Surrogate-model predictions

AlN [P63mc], Mn migration by the interstitial mechanism, wurtzite, charge +2 / ML-estimated HSE06 / migration enthalpy: 2.08 eV
Ga2O3 [C2/m], N migration by the interstitial mechanism, β-phase, charge 0 / ML-estimated r2SCAN / migration energy: 1.15 eV
ZnSe, Zn-site Be with an adjacent Zn vacancy in charge state -2, zinc-blende / ML-estimated r2SCAN / rate-limiting migration barrier: 1.47 eV
Sc2O3 [Ia-3], Mn migration by the interstitial mechanism, bixbyite, charge +2 / surrogate HSE06 / migration enthalpy: 1.1 eV
ZnS [F-43m], As on interstitial sites, q = +1, zinc-blende / surrogate r2SCAN / migration barrier: 0.83 eV
SiC [P63mc], vacancy-mediated O_Si (V_Si partner) carrying total charge -1, 4H / ML-r2SCAN / activation energy for migration: 6.5 eV
Y3Al5O12 [Ia-3d], Te(i) [+2], garnet / surrogate HSE06 / migration barrier: 1.18 eV
GaSb, +3 state of interstitial Ta atoms, zinc-blende / estimated r2SCAN / migration barrier: 1.45 eV
α-quartz SiO2, +1 state of interstitially diffusing N / ML-predicted r2SCAN / migration barrier: 1.47 eV
HfO2 [P21/c], interstitial Ti diffusion, monoclinic, charge +3 / surrogate r2SCAN / hopping barrier for long-range diffusion: 2.61 eV
tetragonal ZrO2, interstitial Mo atoms, q = +4 / surrogate r2SCAN / migration barrier: 2.19 eV
Al2O3, N interstitial with charge -1, corundum / ML-predicted HSE06 / migration barrier: 1.97 eV
BeO, Ta(i)^+2, wurtzite / ML-estimated r2SCAN / migration barrier: 2.08 eV
TaN [P-6m2], Ag migration by the vacancy mechanism, WC-type, on N's site, paired with a vacancy of N / ML-r2SCAN / rate-limiting migration barrier: 4.73 eV
InGaZnO4, interstitial Si atom, q = +2, ordered crystalline / ML-estimated r2SCAN / migration barrier: 1.28 eV
TiC [Fm-3m], Mg_Ti-V_Ti pair, rock-salt / ML-r2SCAN / diffusion barrier: 5.06 eV
Co [P63/mmc], N hopping via vacancies, hcp, on Co's site, paired with a vacancy of Co / estimated r2SCAN / hopping barrier for long-range diffusion: 0.99 eV
ZrN [Fm-3m], vacancy-assisted Al on N sites (with V_N), rock-salt / ML-estimated r2SCAN / migration barrier: 4.05 eV
GaAs [F-43m], interstitial O in the -2 charge state, zinc-blende / surrogate r2SCAN / diffusion barrier: 1.86 eV
CdTe [F-43m], N_int in the -3 charge state, zinc-blende / estimated HSE06 / migration barrier: 1.33 eV
fcc Cu, S_Cu–V_Cu pair / ML-predicted r2SCAN / energy barrier for diffusion (excluding formation): 0.79 eV
Si [Fd-3m], interstitial Ru in the +1 charge state, diamond-cubic / ML-r2SCAN / migration energy: 0.95 eV
TiO2 [I41/amd], +2 state of diffusing Fe interstitials, anatase / surrogate r2SCAN / hopping barrier for long-range diffusion: 0.83 eV
ZnO [P63mc], Pt in interstitial configuration, q = +2, wurtzite / ML-predicted r2SCAN / diffusion barrier: 1.23 eV